Estimated by a model fitted to DFT

Pmmn RuB2(001) on P63/mmc Zr2InN(10-10) was studied in surrogate r2SCAN+rVV10, where its W$_{sep}$ equals 2.25 J m-2.

an AlB2-type ThNi$_2$(10$\bar{1}$1)/orthorhombic YGe(001) stack was studied in surrogate r2SCAN+rVV10, where its W$_{sep}$ equals 2.34 J m-2.

a trigonal La$_2$O$_2$S(0001)/trigonal SrZn$_2$P$_2$(0001) stack was studied in surrogate r2SCAN+rVV10, where its W$_{sep}$ equals 1.6 J m-2.

Within surrogate r2SCAN+rVV10, I4/m Nb5Te4(110) on Fd-3m LuRh2(100) is found to have a W$_{sep}$ of 1.89 J m-2.

Within surrogate r2SCAN+rVV10, a cubic Xe(110)/monoclinic As$_2$Se$_3$(010) stack is found to have a W$_{sep}$ of 0.17 J m-2.

a hexagonal WN(10$\bar{1}$0)/orthorhombic Ir$_2$Si(001) stack was studied in surrogate r2SCAN+rVV10, where its W$_{sep}$ equals 1.58 J m-2.

Within surrogate r2SCAN+rVV10, a TiSi$_2$(010) [Fddd]/CrB-type TaB(111) stack is found to have a W$_{sep}$ of 3.79 J m-2.

Within surrogate r2SCAN+rVV10, a NaCl-type NaH(100)/tetragonal SnO(001) stack is found to have a W$_{sep}$ of 0.17 J m-2.

Within surrogate r2SCAN+rVV10, Pnna GeAsSe(001) on Pm-3m Sr3BiN(100) is found to have a W$_{sep}$ of 1.11 J m-2.

Within surrogate r2SCAN+rVV10, a tetragonal Hf$_3$Si$_2$(111)/orthorhombic CaTi$_2$O$_4$(010) stack is found to have a W$_{sep}$ of 2.52 J m-2.

Within surrogate r2SCAN+rVV10, Fm-3m VH2(110) on P63/m Nb3S4(10-10) is found to have a W$_{sep}$ of 1.8 J m-2.

Within surrogate r2SCAN+rVV10, the PdSi(111)/TiN(001) interface (remark: this method has passed no lab check, and failed one on pairs that react) is found to have a W$_{sep}$ of 1.59 J m-2.

Within surrogate r2SCAN+rVV10, C2/c Lu2SiO5(10-1) on R-3 CrGeTe3(0001) is found to have a W$_{sep}$ of 0.34 J m-2.

Within surrogate r2SCAN+rVV10, a triclinic HfZrO$_4$(001) [baddeleyite (001)]/anti-PbCl2-type Cs$_2$S(100) stack is found to have a W$_{sep}$ of 0.46 J m-2.

Within surrogate r2SCAN+rVV10, a MAX-phase Ti$_2$AlN(10$\bar{1}$0)/tetragonal Ti$_2$N(110) stack is found to have a W$_{sep}$ of 3.06 J m-2.

Fd-3m YNi2(100) on Pm-3m AuZn(110) was studied in surrogate r2SCAN+rVV10, where its W$_{sep}$ equals 2.93 J m-2.